A fitted model's guesses for possibly hypothetical materials:

crystal  space group  case  method  migration barrier [eV]
Y5Ga3  P6_3/mcm  V(Y) migration, path: the easiest  ML-r2SCAN on a learned potential's paths  0.78
SrAu3In  P4/nmm  Au(i) migration, path: the easiest  ML-r2SCAN on a learned potential's paths  0.21
Ba2HfO4  Pbam  V(Ba) migration, ion charge: 2, path: the easiest  ML-HSE06 on a learned potential's paths  0.49
Nd2Cu2O5  Pbam  O migration by the interstitial mechanism, charge: 2, path: the easiest  ML-HSE06 on a learned potential's paths  1.08
Fe5Sn10Ge6  C2/m  Fe migration by the vacancy mechanism, path: the easiest  ML-r2SCAN on a learned potential's paths  1.64
Na2Mn2CdCu4S6  P3_1  S(i) migration, path: the easiest  ML-r2SCAN+rVV10 on a learned potential's paths  0.63
Li2PtO3  C2/m  Li migration by the vacancy mechanism, charge: 2, path: the easiest  ML-HSE06 on a learned potential's paths  0.50
Mo2P2O11  Cm  P(i) migration, ion charge: 3, path: the easiest  ML-r2SCAN on a learned potential's paths  1.33
C7H12N2O2  P-1  C migration by the interstitial mechanism, charge: 2, path: the easiest  ML-r2SCAN+U on a learned potential's paths  0.69
Ba2Mn2OSe2F2  I4/mmm  Ba(i) migration, ion charge: 2, path: the easiest  ML-HSE06 on a learned potential's paths  0.70
GaSb3O6  Cc  O(i) migration, ion charge: -2, path: the easiest  ML-r2SCAN on a learned potential's paths  0.73
KMg5Cl11  C2/m  Cl migration by the vacancy mechanism, charge: -1, path: the easiest  ML-r2SCAN+rVV10 on a learned potential's paths  0.53
SrSi2O5  Pnma  V(Sr) migration, ion charge: 2, path: the easiest  ML-HSE06 on a learned potential's paths  1.83
Pb3Ge  P-4m2  Pb(i) migration, path: the easiest  ML-r2SCAN on a learned potential's paths  0.17
V4SbTe2Rh2S6  P6_3/mmc  Vac(Rh) migration, path: the easiest  ML-r2SCAN+rVV10 on a learned potential's paths  1.78
AlIn3Sn3Bi6As4  P4/mmm  V(As) migration, ion charge: -3, path: the easiest  ML-r2SCAN+rVV10 on a learned potential's paths  1.34
cadmium tetraphosphide  P2_1/c  V(Cd) migration, ion charge: 2, path: the easiest  ML-r2SCAN on a learned potential's paths  1.05
magnesium silicon phosphide  I-42d  V(Mg) migration, ion charge: 2, path: the easiest  ML-r2SCAN on a learned potential's paths  0.50
In4Po3  Pnnm  Po(i) migration, path: the easiest  ML-r2SCAN+rVV10 on a learned potential's paths  0.48
Li2Mn2Si2O7  Ama2  O migration by the vacancy mechanism, charge: -2, path: the easiest  ML-r2SCAN on a learned potential's paths  0.85
ZnFeMoO4  Imma  Zn(i) migration, ion charge: 1, path: the easiest  ML-HSE06 on a learned potential's paths  0.16
Ba2YAg2BiTe6  P2_1  V(Ag) migration, ion charge: 1, path: the easiest  ML-r2SCAN+rVV10 on a learned potential's paths  0.82
C10H12BN3O2  Pc  V(O) migration, ion charge: -2, path: the easiest  ML-HSE06 on a learned potential's paths  1.52
CrAl3  I4/mmm  Al(i) migration, path: the easiest  ML-r2SCAN on a learned potential's paths  0.40